According to ML-r2SCAN+rVV10 with HSE06 band edges, a F-on-Te substitution (F(Te)) in SnTe (tin monotelluride) in #62 (growth conditions giving the lowest defect formation energy) (remark: further charges may be stable) has a formation energy with the Fermi level at midgap of 1.1 eV.